ML-r²SCAN gives Y3Rh2Ge in Cmcm a reflectivity at 450 nm of 48.3 %.
ML-HSE predicts that orthorhombic CuMnO4 in Cmcm has a predicted band gap with SOC of 1.19 eV.
ML-r²SCAN+rVV10 predicts that GeAsSe3 in P-31m has a width of the widest forbidden frequency range between phonon bands of 34 1/cm.
ML-r²SCAN gives Ca24Pd5ReO36 in P-3 a largest local moment of 0.97 μB.
ML-r²SCAN gives triclinic CoS in P-1 an abs(P(EF)) of 0.0 %.
ML-r²SCAN+rVV10 gives orthorhombic Bi2MoO5 in Pca2_1 a current spin polarisation P of 19 %.
ML-r²SCAN gives rhombohedral Lu4VGa28Rh7O16 in R-3m an elastic modulus c13 of 81 GPa.
ML-r²SCAN gives tetragonal AlAuPt in P4/nmm an imaginary dielectric function ε2 (interband only) at 2 eV of 14.0.
ML-HSE gives tetragonal ScCd5As in P4/mmm a predicted band gap with SOC of 0.00 eV.
ML-r²SCAN gives monoclinic Zr2IrGa3 in Cm a reflectivity at 550 nm of 49.4 %.
ML-r²SCAN predicts that rhombohedral GdAg3Se3 in R-3 has a magnetization of 0.005 T.
ML-HSE06+SOC gives the In0.25Ga0.75As0.125Sb0.875/In0.125Al0.875As0.25Sb0.75 heterojunction on GaSb(001) a predicted energy gap of In0.125Al0.875As0.25Sb0.75 of 1.44 eV.